Estimates, from a fitted model

ML-estimated band gap [electron volts]:
Al1.75Fe0.25Si2H4O9 4.40
Ho1.99Ni0.01O3 5.24
triclinic Mn7Sb10I8O18 (P-1) 2.52
Sn0.1Sr0.9Se 2.91
In2Se0.12S2.88 2.17
Li0.2Zn0.8Ge0.94Ga1.06N3 3.13
triclinic Ho8O17 (P1) 5.16
OTaN0.5Br1.5 2.13